Approximate values from a learned model for materials that may not exist:

With ML-r2SCAN+U, we obtain for monoclinic Cd₂TeO₃ (C2/c, monoclinic) (for T = 300 K) a phonon thermal conductivity parallel to c of 1.96 W/(m·K).
Calculations on ClF3 (Cmc21) (at 300 K) with ML-r²SCAN yield a phonon thermal conductivity parallel to c of 1.50 W/(m·K).
With ML-r2SCAN+rVV10, we obtain for rhombohedral CSnO₃ (R32, rhombohedral) (for T = 300 K) a phonon thermal conductivity parallel to c of 0.98 W/(m·K).
With ML-r²SCAN, we obtain for orthorhombic AgRhGeS₄ (Imma, orthorhombic) (for T = 300 K) a phonon thermal conductivity parallel to c of 4.7 W/(m·K).
With ML-r2SCAN+U, we obtain for tetragonal FeAsO₂F₂ (I4̄2m, tetragonal) (for T = 300 K) a phonon thermal conductivity parallel to c of 3.03 W/(m·K).
With ML-r²SCAN, we obtain for monoclinic zinc chromium selenide ZnCr₂Se₄ (C2/m, monoclinic) (for T = 300 K) a phonon thermal conductivity parallel to c of 1.96 W/(m·K).
With ML-r2SCAN+U, we obtain for LaZrO4 (C2/c) (at 300 K) a phonon thermal conductivity parallel to c of 4.3 W/(m·K).
Calculations on triclinic Sm(OH)₂Br (P1̄, triclinic) (for T = 300 K) with ML-r²SCAN yield a phonon thermal conductivity parallel to c of 2.37 W/(m·K).